Formula	Method	Interfacial energy per unit area (γ_int) [J m-2]
GdB2 deposited on c-BN(110)	ML-DFT-r2SCAN	3.42
PtCoO2 deposited on 3C-SiC(110)	ML-DFT-r2SCAN	-2.01
PdSn on AlGaN2(10-10)	ML-DFT-r2SCAN	2.00
Ho deposited on ZnO(000-1)	ML-DFT-r2SCAN	-7.10
NbAu2 deposited on AlGaAs2(110)	ML-DFT-r2SCAN	1.12
NbB deposited on AlGaAs2(001)	ML-DFT-r2SCAN	1.64
NbAl3 deposited on CdTe(110)	ML-DFT-r2SCAN	1.35
NbGe2 deposited on Cd2SeTe(110)	ML-DFT-r2SCAN	1.19
CaGe deposited on GaN(000-1)	ML-DFT-r2SCAN	1.18
RuO2 deposited on Si(110)	ML-DFT-r2SCAN	-5.70
Zr on InGaP2(110)	ML-DFT-r2SCAN	-2.35
AuGa2 deposited on Ge(100)	ML-DFT-r2SCAN	0.70
Pt2Sn3 deposited on Ge(100)	ML-DFT-r2SCAN	0.68
AuGa on Si(110)	ML-DFT-r2SCAN	0.73
LaRh3 on 3C-SiC(110)	ML-DFT-r2SCAN	1.28
VPd3 deposited on CdTe(001)	ML-DFT-r2SCAN	0.51
Ni2Si deposited on 6H-SiC(000-1)	ML-DFT-r2SCAN	1.91
TiAl on CdZnTe2(110)	ML-DFT-r2SCAN	0.74
Dy deposited on c-BN(110)	ML-DFT-r2SCAN	0.94
Au deposited on Cd2SeTe(110)	ML-DFT-r2SCAN	0.62
Ni deposited on AlN(000-1)	ML-DFT-r2SCAN	2.61
RuAl deposited on AlN(10-10)	ML-DFT-r2SCAN	2.54
MoNi4 deposited on GaP(100)	ML-DFT-r2SCAN	0.31
YPd3 deposited on 6H-SiC(000-1)	ML-DFT-r2SCAN	1.24
ScPd deposited on Cd2SeTe(001)	ML-DFT-r2SCAN	-0.36
Nb3Ir deposited on AlN(0001)	ML-DFT-r2SCAN	2.45
Ti3Ga deposited on SiGe(100)	ML-DFT-r2SCAN	0.13
Sc3Si5 deposited on diamond(111)	ML-DFT-r2SCAN	2.68
Cr3Ga deposited on Ga2AsSb(110)	ML-DFT-r2SCAN	1.56
Ta2Si deposited on SiGe(110)	ML-DFT-r2SCAN	1.43
Ni2Ge deposited on BP(001)	ML-DFT-r2SCAN	1.12
EuSi2 on Si(001), with segregated F	ML-DFT-r2SCAN	-0.06